Source of all values: a machine-learned model estimating the named method's output, not calculations or measurements. Some random noise has been added.

Note on interstitial Ag in the first coordination shell of Fe substituting for B in bulk hexagonal BN: binding energy (separated minus paired, all defects neutral) with ML-HSE06 is 2.3 eV.
ML-r2SCAN | a single Fe interstitial at the interface between HfN (rock salt) and Si(001) (remark: an idealized interface) | bulk-to-interface transfer energy (dopant energy at the best interface site minus that in the semiconductor) | about -2.13 eV
Next is Ag(001) on WSi2(001) (molybdenum disilicide structure) with N at 2/3 monolayer coverage trapped beneath the film (remark: this method has passed no lab check, and failed one on pairs that react), where ML-r2SCAN+rVV10 puts the relaxed separation work (lower of the values for leaving the impurity on the film or on the substrate) at 1.8 J/m².
In the ML-r2SCAN description of the Ti_i defect where LaCu2 meets Si(111) (remark: an idealized interface), the interfacial dopant segregation energy is about -1.2 eV.
System: the complex formed when the Co interstitial joins the vacancy-dopant cluster N4V in silicon; functional: ML-HSE06; neutral-interstitial binding energy: 0.5 eV.
In the case of P on the O sublattice paired with the Ag_Mg substitutional defect at nearest-neighbour distance in rock-salt MgO, the neutral-pair binding energy from ML-HSE06 is 1.0 eV.
Turning to the interface between Ag(111) and baddeleyite-type ZrO2(-111) containing 6.0e14 atoms/cm² of O (remark: not checked against measurements), the ML-r2SCAN relaxed separation work amounts to about 0.99 J/m2.
The ML-HSE06 value of the interstitial trapping energy (energy before capture minus energy after, neutral charge states throughout) for the defect in silicon made by adding interstitial Cu to the Be2V complex is 2.8 eV.
For the minimum segregation energy (interface minus semiconductor interior, at the most favourable site) for an interstitial Fe atom at the boundary between Si(001) and a film of Os (remark: an idealized interface), the ML-r2SCAN value is about -2.1 eV.
If ML-HSE06 is used for substitutional Mn on the Ca site paired with the Sb_F substitutional defect at nearest-neighbour distance in fluorite CaF2, the resulting pair dissociation energy (energy needed to split the neutral pair into isolated neutral defects) is about 7.3 eV.
We consider the vacancy-dopant cluster NGa2V in Ge, for which the ML-HSE06 vacancy-dopant cluster binding energy (amount by which the neutral cluster lies below all its isolated neutral parts) is 2.8 eV.
System: substitutional F on the Ge site paired with one N atom in place of a host Si atom at nearest-neighbour distance in SiGe, ordered as zinc blende (the real alloy is random) (remark: all defects neutral); functional: ML-HSE06; pairwise binding energy: 2.3 eV.
With the ML-r2SCAN+rVV10 functional, the interfacial work of separation for S-ended Ti2SC(0001) (211 MAX structure) covered first with an amount of B equivalent to 0.33 ML and then with W(110) (remark: this method has passed no lab check, and failed one on pairs that react) works out to about 1.8 J/m².
In the case of S substituting for Si at the interface of La on Si(110) (remark: an idealized interface), the best-site segregation energy (interface minus semiconductor interior) from ML-r2SCAN is -4.7 eV.
